NaMoSiO5 [No. 5], temp. 300 K
functional: ML-r2SCAN+U
isotopically pure lattice thermal conductivity: 4 W/(m K)

Ac3NpO7 [No. 63], Be_{Np}
functional: ML-r2SCAN meta-GGA
remark: further charges may be stable
transition level above valence band (0/-1): 0.9 eV

Sb (0001)/Ni2B (112) interface
functional: ML-r2SCAN+rVV10
remark: this method failed a lab check
work of separation: 1.8 J/m²

Mg4V2O9 [No. 165]
functional: ML-r2SCAN+U and HSE06
static dielectric constant: 17

LaOs2 on diamond(001)
functional: ML-r2SCAN meta-GGA
interface energy: 3.3 J/m²

Ca2TiNbO6 [No. 148]
functional: ML-r2SCAN meta-GGA
resistivity at 300 K: 28 μΩ cm

FeNiP6 [No. 201]
functional: ML-HSE06 hybrid DFT
predicted band gap: 0.0 eV

ZnCdTe2 [No. 8], (010) facet, from the bulk band edges
functional: ML-HSE06 hybrid DFT
ionization potential: 5.6 eV